Estimates, from a fitted model

# ML-estimated bulk modulus [GPa]; ML-estimated volume per atom [Å³]
Mg₀.₄₉Ti₀.₀₂₀₃Mn₀.₄₈₃Si₀.₀₀₆₇O, 151, 10.3
NaMg2S4, 37.6, 21
AlAs₄S₈, 15.9, 24
Er2ZnEu8O16, 138, 14.7
ZrTa₂, 143, 20
Ni₀.₀₃Be₀.₉₇O, 198, 7.2
Pd₂W₃N, 346, 13.3
Ho3InO6, 154, 14.2